Estimates, from a fitted model

compound | ML-estimated highest Γ-point phonon frequency [cm⁻¹]
KReSe4 = 311
CeGaAsO = 462
Ba6TeSe5 = 136
YAg3S3 = 296
K3V2Br9 = 276
Mg2As0.15P1.85O7 (No. 12) = 1227
Pb0.4Sb0.08Sn0.32Ga0.2Pt = 211
Li7.2K0.8CeO6 = 635
KSrB3H12 = 2403
Ca2Fe0.23Ni0.77TeO6 = 740
LiSeHfN = 592
NaSi2PO6 = 1243
iron(II) selenate (FeSeO4) = 937
Sr2MgSi2Se7 = 494
NaSc(WO4)2 = 923
rubidium calcium bromide (RbCaBr3) = 207
Hg0.12Ni0.88O = 541
YGa2Ge2 = 244
Li0.031Ba0.969O = 192
KRb2YCl6 (No. 225) = 289
Zn0.52Co0.48O = 531
Rb0.98Cs0.02Cl = 123
Sr2AgSi3 = 396
Cu2.92Ag0.08SbSe4 = 219
MgCs(SO4)2 = 1276
Ho2N2C3 = 2110
LaGeF7 = 650
Mo2WO6 = 763
Li2ReH9 = 1987
Zr3ScBr = 257
FeSb4Pd6O17 = 740
Sr2TmTa0.94Bi0.06O6 = 816